Machine-learning estimates, not calculations

Compound	Symmetry	Case	Method	Remark	Result
monoclinic HfO$_2$	#14	complex of copper at the hafnium position and cobalt at an interstitial site	estimated DFT-HSE06	shallow levels aren't counted	(3+/2+) CTL above the VBM 0.05 eV
4H-SiC	P63mc	Ti on Si's site next to vanadium (V, which isn't a vacancy) on Si's site	ML-estimated DFT-HSE06	shallow levels aren't counted	(+/0) CTL above the VBM 1.06 eV